Surrogate-model predictions

When Fm-3m Yb(100) on Pmmn Cu3Al(001) is calculated with ML-predicted r²SCAN+rVV10, the work per unit area to separate the interface into two free surfaces is 2.38 J/m².